# ML estimates for real and hypothetical materials (not calculations)

ML-r²SCAN run on V12Ga3As (space group Pmmm) finished: formation energy = -0.30 eV/atom
ML-r²SCAN run on amorphous Al₅₂Ta₁₅Si₃₃ (at.%) (remark: a learned potential made the glass) finished: density = 5.49 g/cm³
ML-r²SCAN+rVV10 run on hexagonal NiAs(101̄0)/tetragonal TiAl(101) interface (remark: this method failed a lab check) finished: work of separation = 2.65 J/m²
ML-HSE06 run on BaCa₅Sn₂As₆ (space group Ama2), (120) slab, from the bulk band edges finished: ionization potential = 3.94 eV